Surrogate-model predictions

Cr(110) (Im-3m) deposited on Au(111) (Fm-3m) by estimated r²SCAN+rVV10 -> work per unit area to separate the interface into two free surfaces 3.54 J m⁻²
Pm-3m FeRh(100) on C2/m Nb6C5(021) by estimated r²SCAN+rVV10 -> work per unit area to separate the interface into two free surfaces 4.08 J m⁻²